Estimates from a network trained on simulations for possibly hypothetical materials.

- interface of PbZrO3 with BaZrxSn1−xO3 (x = 0.5) grown on PrScO3(001): an ML model of a dielectric-dependent hybrid with spin–orbit coupling (remark: this method failed a lab check) conduction band offset Ec(second layer) − Ec(first layer) 2.0 eV
- interface of LaAlxIn1−xO3 (x = 0.25) with CaTiO3 grown on SrHf0.25Ti0.75O3(001): an ML model of a dielectric-dependent hybrid with spin–orbit coupling (remark: this method failed a lab check) conduction band offset Ec(second layer) − Ec(first layer) -1.8 eV
- β-In0.5Ga1.5O3/β-Al0.25Ga1.75O3 on β-Al0.25Ga1.75O3(001): an ML model of a dielectric-dependent hybrid with spin–orbit coupling (remark: this method failed a lab check) conduction band offset Ec(second layer) − Ec(first layer) 0.6 eV
- LaScO3/CaSnO3 on Ba0.5Pb0.5TiO3(001): an ML model of a dielectric-dependent hybrid with spin–orbit coupling (remark: this method failed a lab check) conduction band offset Ec(second layer) − Ec(first layer) -2.2 eV